{"compound": "Mg6In5Ga", "space_group": "Cmmm, No. 65", "method": "ML-r2SCAN meta-GGA", "enthalpy of formation [eV/atom]": -0.1}
{"compound": "GeTe15O32", "space_group": "Cm, No. 8", "method": "ML-HSE06+D3", "enthalpy of formation [eV/atom]": -1.0}
{"compound": "Sr6Sc4Ga5O2", "space_group": "R3", "method": "ML-r2SCAN meta-GGA", "remark": "without LO-TO splitting", "highest Γ-point phonon frequency [1/cm]": 408}
{"compound": "a-Si0.7Ta0.3O2.15/4H-SiC interface", "method": "ML-r²SCAN with hybrid band edges", "remark": "a learned potential made the glass; this method failed a lab check", "electron injection barrier [eV]": 1.5}
{"compound": "Nb3B2(301) surface", "space_group": "P4/mbm, No. 127", "method": "ML-DFT (PBEsol)", "specific surface energy [J/m^2]": 3.4}
{"compound": "tetragonal YSi2 (001) deposited on hexagonal CaIn2P2 (0001)", "method": "ML-r²SCAN+rVV10 with HSE06 band edges", "remark": "this method failed a lab check", "n-type Schottky barrier [eV]": 1.1}
{"compound": "CsFe18Mo3C18O6", "space_group": "P-62m", "system": "(11-20) surface", "method": "ML-r2SCAN meta-GGA", "WF [eV]": 4.2}
{"compound": "Zr2W3Re", "space_group": "R-3m, No. 166", "method": "ML-r2SCAN meta-GGA", "K0 [GPa]": 239}